This document contains no calculations or measurements, only machine-learned estimates of what each named method would give. Some random noise has been added.

In the case of a complex of the Se-on-Ge substitution and Co at an interstitial site at nearest-neighbour separation in Ge (Fd-3m), the pair dissociation energy (energy needed to split the neutral pair into isolated neutral defects) from ML-estimated HSE06 is 0.75 eV.
The ML-estimated HSE06 prediction for the binding energy (energy released when two neutral defects form a neutral pair) of germanium with the Bi-on-Ge substitution sitting right next to Cl on the Ge sublattice is about 1.2 eV.
Going by ML-estimated HSE06, the attachment energy (one extra neutral interstitial joining a neutral cluster, positive if bound) for an extra Ti atom between lattice sites added to the Al4V complex in germanium should be about 2.1 eV.
For substitutional O on the Ge site next to the Cr-on-Si substitution in SiGe, ordered as zinc blende (the real alloy is random) (remark: all defects neutral), we find the ML-estimated HSE06 pairwise binding energy to be about 2.3 eV.
Note on Ge with an interstitial Cu atom sitting right next to a substitutional vanadium atom: pair binding energy (energy of the isolated neutral defects minus that of the neutral pair) with ML-estimated HSE06 is 1.4 eV.
For an extra F atom between lattice sites and substitutional Sr on neighbouring sites in Si (Fd-3m), the neutral binding energy (referenced to the two isolated neutral defects, positive if pairing is favoured) expected from ML-estimated HSE06 is 2.4 eV.
Density functional theory with ML-estimated HSE06 puts the defect-pair binding energy for the first-neighbour pair formed by substitutional H on the Ge site and Se at a site normally held by Ge in SiGe, ordered as zinc blende (the real alloy is random) (remark: all defects neutral) at 2.5 eV.
For the defect in Ge (Fd-3m) made by adding an interstitial Li atom to the dopant-decorated vacancy MgV, the neutral-interstitial binding energy at the ML-estimated HSE06 level of theory is 1.69 eV.
For the S_i defect bound to a single SnV defect in Si (Fd-3m) (remark: all defects neutral), ML-estimated HSE06 gives the incremental interstitial binding energy as about 4.4 eV.
Using ML-estimated HSE06, we find that the pair binding energy (neutral charge states, negative if unbound) for silicon with a single Y atom replacing Si sitting right next to substitutional Ag on the Si site is 1.6 eV.
Our ML-estimated HSE06 estimate of the defect-pair binding energy (all species neutral, positive for attraction) for an extra Al atom between lattice sites and Pd on the Ge sublattice in adjacent positions in the SiGe, ordered as zinc blende (the real alloy is random) lattice is about 2.27 eV.
According to ML-estimated HSE06, the binding energy (neutral pair relative to its separate neutral parts, positive if bound) for one Sc atom in an interstitial position with the Bi_Si substitutional defect as its nearest neighbour in SiGe, ordered as zinc blende (the real alloy is random) equals 0.4 eV.
We report the ML-estimated HSE06 total binding energy for a vacancy with one Zn and one In on neighbouring lattice sites in germanium (remark: all defects neutral) as 2.10 eV.
In the case of the 1NN complex of Ag occupying one Si site with an extra W atom between lattice sites in Si (Fd-3m), the neutral binding energy (referenced to the two isolated neutral defects, positive if pairing is favoured) from ML-estimated HSE06 is about 1.56 eV.
